Output of a DFT surrogate for real and hypothetical materials.

ML-r2SCAN+rVV10 with HSE06 band edges run on Co(0001)/antifluorite-type Na₂O(111) stack finished: n-type barrier height = 2.55 eV
ML-r2SCAN+rVV10 with HSE06 band edges run on CuAu(101) on AlN(10−10) (wurtzite structure) finished: n-type barrier height = 3.32 eV
ML-r2SCAN+rVV10 with HSE06 band edges run on TiN(001)/rock salt-type KCl(001) stack finished: n-type barrier height = 1.68 eV
ML-r2SCAN+rVV10 with HSE06 band edges run on Tl(0001)/cubic perovskite-type KMgF₃(110) stack finished: n-type barrier height = 2.87 eV
ML-r2SCAN+rVV10 with HSE06 band edges run on Tl(0001)/delafossite-type CuAlO₂(011̄2) stack finished: n-type barrier height = 1.22 eV
ML-r2SCAN+rVV10 with HSE06 band edges run on CoAl(110)/TiO₂(101) (anatase type) stack finished: n-type barrier height = 0.14 eV
ML-r2SCAN+rVV10 with HSE06 band edges run on K(110) on Na2O(111) (antifluorite structure) finished: n-type barrier height = 1.03 eV
ML-r2SCAN+rVV10 with HSE06 band edges run on Pt3Sn(111) on BeAl2O4(100) (olivine structure) finished: n-type barrier height = 5.57 eV
ML-r2SCAN+rVV10 with HSE06 band edges run on TiN(001)/Si₃N₄(0001) (β-silicon nitride type) stack finished: n-type barrier height = 3.44 eV
ML-r2SCAN+rVV10 with HSE06 band edges run on Cu(001)/La-terminated X1 oxyorthosilicate-type La₂SiO₅(010) stack finished: n-type barrier height = 2.33 eV
ML-r2SCAN+rVV10 with HSE06 band edges run on Os(0001)/matlockite-type LaOBr(001) stack finished: n-type barrier height = 1.73 eV
ML-r2SCAN+rVV10 with HSE06 band edges run on V(110)/BN(110) (zinc blende type) stack finished: n-type barrier height = 3.21 eV
ML-r2SCAN+rVV10 with HSE06 band edges run on Pb(001)/K2NiF4-type Sr₂TiO₄(001) stack finished: n-type barrier height = 0.99 eV
ML-r2SCAN+rVV10 with HSE06 band edges run on CoAl(110)/bismite-type Bi₂O₃(1̄01) stack finished: n-type barrier height = 1.38 eV
ML-r2SCAN+rVV10 with HSE06 band edges run on Sb(0001)/spinel-type ZnGa₂O₄(001) stack finished: n-type barrier height = 1.25 eV
ML-r2SCAN+rVV10 with HSE06 band edges run on RuAl(110)/rutile-type SnO₂(100) stack finished: n-type barrier height = -0.36 eV